Estimates for ideal, clean interfaces

Task: estimate the estimated r2SCAN+rVV10 result for ErMg(110) [Pm-3m]/Sr₄As₂O(001) [I4/mmm] (remark: this method failed a lab check: work of separation).
Answer: W_sep 0.9 J/m^2

Q: What does estimated r2SCAN+rVV10 give for Hf₃AlN(001) [Cmcm]/CaZrO₃(100) [Pnma] (remark: this method failed a lab check: work of separation)?
A: The W_sep is 2.05 J/m^2.

Task: estimate the estimated r2SCAN+rVV10 result for W(111) [Pm-3n]/Ho(0001) [P6₃/mmc].
Answer: W_sep 4.18 J/m^2

Task: estimate the estimated r2SCAN+rVV10 result for NiAl(110) [Pm-3m]/CaTi₂O₄(001) [Cmcm].
Answer: W_sep 1.77 J/m^2

Task: estimate the estimated r2SCAN+rVV10 result for ScGe₂(010) [Cmcm]/BaHCl(001) [P4/nmm] (remark: this method failed a lab check: work of separation).
Answer: W_sep 0.43 J/m^2

Task: estimate the estimated r2SCAN+rVV10 result for Fm-3m ZrC(100) on Pmmn Cu3Al(001).
Answer: W_sep 2.07 J/m^2

Task: estimate the estimated r2SCAN+rVV10 result for Co₂FeAl(111) [Fm-3m]/Mo₃Ga(111) [Pm-3n].
Answer: W_sep 5.63 J/m^2

Q: What does estimated r2SCAN+rVV10 give for P4/mmm PdHg(111) on P-6m2 NbN(10-10)?
A: The W_sep is 1.57 J/m^2.

Q: What does estimated r2SCAN+rVV10 give for LaCuO₃(11-20) [R-3c]/LaRhO₃(100) [Pnma] (remark: this method failed a lab check: work of separation)?
A: The W_sep is 3.23 J/m^2.

Q: What does estimated r2SCAN+rVV10 give for TiSi₂(021) [Cmcm]/CaI₂(0001) [P-3m1] (remark: this method failed a lab check: work of separation)?
A: The W_sep is 0.2 J/m^2.

Q: What does estimated r2SCAN+rVV10 give for P213 RuSi(100) on Fm-3m LuN(100)?
A: The W_sep is 2.58 J/m^2.

Q: What does estimated r2SCAN+rVV10 give for LaGa₂(10-12) [P6/mmm]/NiSi(111) [Pnma]?
A: The W_sep is 2.62 J/m^2.

Q: What does estimated r2SCAN+rVV10 give for Fm-3m Cu(100) on P63/m Ti3Se4(11-20)?
A: The W_sep is 1.09 J/m^2.

Q: What does estimated r2SCAN+rVV10 give for V₆Si₅(110) [Ibam]/HfH₂(101) [I4/mmm]?
A: The W_sep is 2.94 J/m^2.

Task: estimate the estimated r2SCAN+rVV10 result for Pm-3m ScRh3(111) on R-3m PdCoO2(01-15).
Answer: W_sep 2.96 J/m^2

Task: estimate the estimated r2SCAN+rVV10 result for the Y₂SiO₅(−111) (X2 oxyorthosilicate type)–V(110) interface (remark: this method failed a lab check: a work of adhesion's change between two substrates).
Answer: W_sep 1.59 J/m^2

Task: estimate the estimated r2SCAN+rVV10 result for Pd₂B(010) [Pnnm]/Mo₅Si₃(101) [I4/mcm].
Answer: W_sep 3.68 J/m^2

Q: What does estimated r2SCAN+rVV10 give for P-3m1 TiSe2(0001) on Pm-3n Mo3Ga(111)?
A: The W_sep is 2.19 J/m^2.

Task: estimate the estimated r2SCAN+rVV10 result for Cr₅B₃(101) [I4/mcm]/Yb(100) [Fm-3m].
Answer: W_sep 2.85 J/m^2

Task: estimate the estimated r2SCAN+rVV10 result for the IrSi(011) (MnP type)–CuPd(110) interface (remark: this method has passed no lab check, and failed one on pairs that react).
Answer: W_sep 3.27 J/m^2

Task: estimate the estimated r2SCAN+rVV10 result for TaC(100) [Fm-3m]/Nb₂B₃(010) [Cmcm].
Answer: W_sep 5.37 J/m^2

Task: estimate the estimated r2SCAN+rVV10 result for NdS(100) [Fm-3m]/Li(100) [Im-3m].
Answer: W_sep 0.84 J/m^2

Task: estimate the estimated r2SCAN+rVV10 result for P-62m Pd2Ge(10-10) on Pm-3m Sr3BiN(110) (remark: this method failed a lab check: work of separation).
Answer: W_sep 1.46 J/m^2

Task: estimate the estimated r2SCAN+rVV10 result for Pm-3m TiRu(110) on P4/mmm SrNb4O6(001).
Answer: W_sep 2.21 J/m^2